Estimates, from a fitted model

Columns: ML-estimated volume per atom [Å³ per atom]; ML-estimated characteristic Debye temperature [K]; ML-estimated point of fusion [K]; ML-estimated maximum zone-centre phonon frequency [cm-1]
MgNaGa3H12 | 13.19, 283, 380, 1968
PBaF3 | 18.87, 222, 800, 649
LaPS (Pnma) | 22.8, 334, 1900, 378
CSbON2I2F5 | 20.6, 139, 410, 1837
ZnH14C6Cl4O2 | 11.62, 241, 340, 3132
FeCsRb2F6 | 18.97, 239, 1000, 502
SiH2Fe2O6 | 9.64, 563, 1100, 2337
Eu2SiTeO4 | 15.66, 314, 1700, 724
Na3Zn2F7 | 12.18, 393, 990, 516
CdH9Si4Br2Cl3O (P2_1/c) | 18.45, 178, 370, 2419
GdSi4 | 18.47, 419, 1400, 453
Ba3La2Mo2N6O27 | 14.05, 279, 960, 1415
CePAu | 21.8, 247, 1700, 262
FeV2CsO7 | 16.26, 331, 1300, 968
europous bromide | 31.8, 162, 1000, 146
EuRbSiSe4 | 29.1, 163, 1100, 420
Cs0.94Rb0.06TbZnS3 | 26.9, 221, 1600, 343
indium trichloride | 26.5, 166, 680, 309
SnNb5 | 18.31, 283, 2000, 237
GdN10Mo2 | 15.18, 318, 1000, 1609
Ta2NdK3S8 | 26.8, 212, 1300, 449
Ag6BrF4NO2 | 15.64, 154, 690, 843
Cd3SiS5 | 22.6, 241, 1400, 538
ScCo0.9Ru0.1Sb | 18.13, 342, 1600, 281
Li7Te2 | 19.39, 303, 1100, 368
Hg3Se2IBr | 30.6, 110, 740, 238
Ag5TlK3 | 28.1, 152, 730, 163
Sn3LaFe | 23.6, 230, 1200, 223
CrPF10 | 13.45, 234, 330, 1069
PdMgLa (P-62m) | 23.9, 209, 1200, 222
Li0.084Na0.616Ba0.6Nb0.4Ti0.3O3 | 13.98, 408, 1600, 821
SnNi3Ge2 | 14.51, 341, 1100, 285